All values below are estimates from a machine-learned model of what the named method would give, not calculations or measurements. Some random noise has been added.

Entry for Cl at a site normally held by Sb adjacent to one Bi atom in place of a host Sb atom in GaSb (F-43m): ML-estimated HSE06 binding energy (drop in energy from two distant neutral defects to one neutral pair) = 0.5 eV.
For bulk 2H-MoS2 containing the Cr-on-Mo substitution and the H_i defect as nearest neighbours, we find the ML-estimated HSE06 binding energy (separated minus paired, all defects neutral) to be 0.88 eV.
Result for a single Cu interstitial and one O atom in an interstitial position in adjacent positions in the BN (F-43m) lattice, ML-estimated HSE06 level, binding energy (cost of moving the two defects far apart, all species neutral): 3.31 eV.
Going by ML-estimated HSE06, the neutral binding energy (referenced to the two isolated neutral defects, positive if pairing is favoured) for a pair of adjacent defects in SiGe, ordered as zinc blende (the real alloy is random) comprising the Ni-on-Si substitution and an interstitial Ni atom should be 1.9 eV.
Density functional theory with ML-estimated r2SCAN puts the relaxed separation work (lower of the values for leaving the impurity on the film or on the substrate) for an overlayer of Au(001) on CuAl2-type Ni2B(112) with an amount of Mg equivalent to 0.20 ML at the buried interface (remark: not checked against measurements) at 2.31 J/m².
ML-estimated r2SCAN+rVV10 | a film of Li(110) on Ta2C(0001) (anti-CdI2 structure) with Cl at 13.8 atoms per nm² at the interface (remark: this method has passed no lab check, and failed one on pairs that react) | interfacial work of separation (both surfaces relaxed, impurity retained by the one that binds it more strongly) | about 0.3 J/m²
For an overlayer of Pt(001) on In2O3(0001) (corundum structure) with 0.85 ML of C at the buried interface (remark: this method failed a lab check: a work of adhesion's change between two substrates), ML-estimated r2SCAN+rVV10 gives the separation energy per unit area (after relaxation, impurity kept on the side that minimizes the energy) as 1.40 J/m2.
